crystal & space group & method & h⁺ polaron binding energy [meV] \\
\hline
Rb3AlP2 & C2/c & ML-r²SCAN+rVV10 and r²SCAN & 78 \\